Estimated by a model fitted to DFT

At the estimated r2SCAN+rVV10 level, Zr₂Ni(101)/titanium hydride (101) shows a separation work of 2.41 J m⁻².
At the estimated r2SCAN+rVV10 level, Fm-3m InTe(111) on P63/mcm Hf5Ge3(0001) shows a separation work of 2.89 J m⁻².
At the estimated r2SCAN+rVV10 level, Fddd RuGa2(001) on Fm-3m TbN(100) shows a separation work of 1.75 J m⁻².
At the estimated r2SCAN+rVV10 level, nickel subsulfide (213̄1)/cuprous ferrite (011̄2) (remark: this method failed a lab check: work of separation) shows a separation work of 0.67 J m⁻².
According to estimated r2SCAN+rVV10, PrHg(111)/MgB₉N(0001) (remark: this method failed a lab check: work of separation) has a separation work of 2.6 J m⁻².
According to estimated r2SCAN+rVV10, indium phosphide (110)/calcium hexafluoroplatinate (011̄2) has a separation work of 0.7 J m⁻².
At the estimated r2SCAN+rVV10 level, indium(110)/niobium gallium carbide (101̄0) shows a separation work of 1.69 J m⁻².
According to estimated r2SCAN+rVV10, ditantalum nitride (0001)/magnesium(101̄0) has a separation work of 3.15 J m⁻².
According to estimated r2SCAN+rVV10, silver hexafluoroantimonate (100)/Sr₄As₂O(001) has a separation work of 1.55 J m⁻².
According to estimated r2SCAN+rVV10, gold(111)/SrCuAs(0001) (remark: this method failed a lab check: work of separation) has a separation work of 1.35 J m⁻².
At the estimated r2SCAN+rVV10 level, Pm-3m NdCd(110) on I41/amd WB(001) shows a separation work of 2.9 J m⁻².
At the estimated r2SCAN+rVV10 level, cesium bromide (110)/silver aluminum selenide (101) shows a separation work of 0.35 J m⁻².
At the estimated r2SCAN+rVV10 level, V₃Sb(100)/vanadium phosphide (101̄0) shows a separation work of 3.36 J m⁻².
According to estimated r2SCAN+rVV10, magnesium selenide (100)/actinium oxychloride (001) has a separation work of 0.32 J m⁻².
According to estimated r2SCAN+rVV10, nickel monosilicide (001)/PdGa(110) has a separation work of 3.21 J m⁻².
According to estimated r2SCAN+rVV10, dimolybdenum nitride (001)/SrSi₆N₈(110) (remark: this method failed a lab check: work of separation) has a separation work of 2.88 J m⁻².
According to estimated r2SCAN+rVV10, trinickel boride (001)/body-centered cubic tungsten(100) has a separation work of 5.87 J m⁻².
According to estimated r2SCAN+rVV10, yttrium scandate (001)/copper gallium diselenide (110) has a separation work of 1.27 J m⁻².
According to estimated r2SCAN+rVV10, hexagonal niobium nitride (101̄1)/LiGa(111) has a separation work of 2.48 J m⁻².
According to estimated r2SCAN+rVV10, YbHg(110)/sodium telluride (110) (remark: this method failed a lab check: work of separation) has a separation work of 1.01 J m⁻².
According to estimated r2SCAN+rVV10, lanthanum borate (101)/cubic gallium nitride (110) has a separation work of 1.13 J m⁻².
According to estimated r2SCAN+rVV10, body-centered cubic tungsten(110)/tungsten disilicide (001) has a separation work of 4.84 J m⁻².
At the estimated r2SCAN+rVV10 level, Cr(110) on TaSi2(0001) (C40 structure) (remark: this method has passed no lab check, and failed one on pairs that react) shows an ideal work of separation (W_sep) of 4.59 J m⁻².
At the estimated r2SCAN+rVV10 level, HfMo₂(111)/cadmium(101̄0) shows a separation work of 3.32 J m⁻².